Surrogate-model predictions

Within ML-estimated HSE06, Au migration by the interstitial mechanism in GaN (P63mc) (wurtzite, charge -1) is found to have a migration barrier of 0.9 eV.